At the ML-DFT-r2SCAN level, Mg8PtIn2 (space group Pmn21) shows a lowest plasma frequency of 4.44 eV.

According to ML-DFT-r2SCAN, ZrIn3Si8Ru4 (space group Pmm2) has a lowest plasma frequency of 1.35 eV.

According to ML-DFT-r2SCAN, Sc6CaU (space group P4/mmm) has a lowest plasma frequency of 1.18 eV.

At the ML-DFT-r2SCAN level, Y2Ti3Sn (space group Pmm2) shows a lowest plasma frequency of 1.39 eV.

At the ML-DFT-r2SCAN level, Nb2N3 (space group Fddd) shows a lowest plasma frequency of 1.97 eV.

According to ML-DFT-r2SCAN, Y2HfCu6 (space group C2/m) has a lowest plasma frequency of 2.73 eV.

At the ML-DFT-r2SCAN level, BaLaCdAgRh2 (space group P4/mmm) shows a lowest plasma frequency of 2.37 eV.

At the ML-DFT-r2SCAN level, Fe2ScAl (space group P4/mmm) shows a lowest plasma frequency of 4.12 eV.

At the ML-DFT-r2SCAN level, Zn5Cu6Ni2Au5 (space group C2/m) shows a lowest plasma frequency of 5.98 eV.

At the ML-DFT-r2SCAN level, Y3MgZn2 (space group P4/mmm) shows a lowest plasma frequency of 2.90 eV.

At the ML-DFT-r2SCAN level, Pt2AlCu (space group P4mm) shows a lowest plasma frequency of 6.05 eV.

According to ML-DFT-r2SCAN, NiAu5Ga4 (space group C2/m) has a lowest plasma frequency of 4.74 eV.

According to ML-DFT-r2SCAN, CaPd2PtO6 (space group Cmmm) has a lowest plasma frequency of 0.49 eV.

At the ML-DFT-r2SCAN level, Y3Cu2Ge2Pd4Pt (space group P31m) shows a lowest plasma frequency of 2.98 eV.

According to ML-DFT-r2SCAN, NbNi6Rh (space group Imm2) has a lowest plasma frequency of 2.54 eV.

At the ML-DFT-r2SCAN level, CoTi5As6 (space group C2/m) shows a lowest plasma frequency of 2.11 eV.

At the ML-DFT-r2SCAN level, LaBe4SiNi5 (space group P42/nmc) shows a lowest plasma frequency of 3.24 eV.

According to ML-DFT-r2SCAN, Ti3Ag4 (space group Cmcm) has a lowest plasma frequency of 2.16 eV.

According to ML-DFT-r2SCAN, Al15Ru4Pt4Rh5 (space group P4/mmm) has a lowest plasma frequency of 3.26 eV.

According to ML-DFT-r2SCAN, Ta2FeRu5B2 (space group P4/mbm) has a lowest plasma frequency of 1.86 eV.

According to ML-DFT-r2SCAN, La2Ce6Mg2C (space group Pmmn) has a lowest plasma frequency of 1.26 eV.

At the ML-DFT-r2SCAN level, La3Mg4Ni4 (space group Immm) shows a lowest plasma frequency of 2.58 eV.

According to ML-DFT-r2SCAN, Cr2FeSi9 (space group P4/mmm) has a lowest plasma frequency of 1.89 eV.

According to ML-DFT-r2SCAN, FePdPtGa (space group I-4m2) has a lowest plasma frequency of 5.18 eV.